According to ML-r2SCAN+rVV10 shifted to the HSE06 gap, Pb2UBr8 (C2/m) has a predicted onset above band gap of 0.53 eV.
At the ML-r2SCAN+U shifted to the HSE06 gap level, CuSc2TeO6 (P-1, no. 2) shows a predicted onset above band gap of 0.09 eV.
According to ML-r2SCAN+U shifted to the HSE06 gap, Sr3NiBi2O9 (P63/mmc) has a predicted onset above band gap of 0.59 eV.
According to ML-r2SCAN shifted to the HSE06 gap + SOC, BaHf2UTi4O16 (P212121, no. 19) has a predicted onset above band gap of 0.10 eV.
At the ML-r2SCAN+rVV10 shifted to the HSE06 gap level, C11H11Np3O (P21, no. 4) shows a predicted onset above band gap of 0.04 eV.
At the ML-r2SCAN shifted to the HSE06 gap level, K2Cr4O13 (P21/c) shows a predicted onset above band gap of 0.02 eV.
At the ML-r2SCAN+U shifted to the HSE06 gap level, Cs3PbNi2F9 (P-3m1, no. 164) shows a predicted onset above band gap of 0.13 eV.
According to ML-r2SCAN+rVV10 shifted to the HSE06 gap, CoCu3H4C4N2Cl8 (P-1, no. 2) has a predicted onset above band gap of 0.04 eV.
At the ML-r2SCAN+U+rVV10 shifted to the HSE06 gap level, Cu2HgCl4 (I-42m, no. 121) shows a predicted onset above band gap of 0.04 eV.
At the ML-r2SCAN+U shifted to the HSE06 gap level, VMn2InO6 (R3, no. 146) shows a predicted onset above band gap of 0.10 eV.
At the ML-r2SCAN+U shifted to the HSE06 gap level, Ca4CeTiCrCoO12 (P-1) shows a predicted onset above band gap of 0.10 eV.
At the ML-r2SCAN shifted to the HSE06 gap level, Rb3Sr3ClO8 (R-3m, no. 166) shows a predicted onset above band gap of 0.77 eV.
According to ML-r2SCAN+rVV10 shifted to the HSE06 gap, Sr3SiAs4 (Pnma, no. 62) has a predicted onset above band gap of 0.12 eV.
At the ML-r2SCAN+rVV10 shifted to the HSE06 gap level, Pb2O3 (R-3) shows a predicted onset above band gap of 0.33 eV.
At the ML-r2SCAN+rVV10 shifted to the HSE06 gap level, C11H15N5S (P-1, no. 2) shows a predicted onset above band gap of 0.05 eV.
According to ML-r2SCAN shifted to the HSE06 gap, HfRuCoAl (F-43m, no. 216) has a predicted onset above band gap of 0.06 eV.
At the ML-r2SCAN+rVV10 shifted to the HSE06 gap level, C13H12ClF3O2 (P21, no. 4) shows a predicted onset above band gap of 0.04 eV.
According to ML-r2SCAN+rVV10 shifted to the HSE06 gap, C16H12Br2CuN8 (P-1, no. 2) has a predicted onset above band gap of 0.28 eV.
According to ML-r2SCAN shifted to the HSE06 gap, BaPbO2S (Cmcm, no. 63) has a predicted onset above band gap of 0.23 eV.
At the ML-r2SCAN shifted to the HSE06 gap + SOC level, Li2YInSe4 (P2/m) shows a predicted onset above band gap of 0.38 eV.
At the ML-r2SCAN shifted to the HSE06 gap level, SrCuHgTe4H2O12 (C2/m, no. 12) shows a predicted onset above band gap of 0.15 eV.
At the ML-r2SCAN+U shifted to the HSE06 gap level, BeMnTeO6 (P42nm, no. 102) shows a predicted onset above band gap of 0.47 eV.
At the ML-r2SCAN+rVV10 shifted to the HSE06 gap level, RbGeS2 (Ima2, no. 46) shows a predicted onset above band gap of 0.15 eV.
According to ML-r2SCAN+rVV10 shifted to the HSE06 gap, Sr2OS (P21/c, no. 14) has a predicted onset above band gap of 0.13 eV.
According to ML-r2SCAN shifted to the HSE06 gap, KSbTeO6 (P312, no. 149) has a predicted onset above band gap of 0.54 eV.
According to ML-r2SCAN+rVV10 shifted to the HSE06 gap, Si5Ag2SnTe6S6 (P31m, no. 157) has a predicted onset above band gap of 0.46 eV.
According to ML-r2SCAN shifted to the HSE06 gap + SOC, K2LiTl3I6 (C2/m, no. 12) has a predicted onset above band gap of 0.18 eV.
According to ML-r2SCAN shifted to the HSE06 gap, Sc2Sn5Pb3O16 (P21/c, no. 14) has a predicted onset above band gap of 0.38 eV.
According to ML-r2SCAN+rVV10 shifted to the HSE06 gap, CsFrTl2Cl4 (P2/m, no. 10) has a predicted onset above band gap of 0.25 eV.
At the ML-r2SCAN shifted to the HSE06 gap level, RbCdAlF6 (Imma) shows a predicted onset above band gap of 1.02 eV.
According to ML-r2SCAN+U shifted to the HSE06 gap, Ba3HgU2O9 (C2/m, no. 12) has a predicted onset above band gap of 0.84 eV.
At the ML-r2SCAN+rVV10 shifted to the HSE06 gap level, Ag3TeSe3Cl (R3m, no. 160) shows a predicted onset above band gap of 0.33 eV.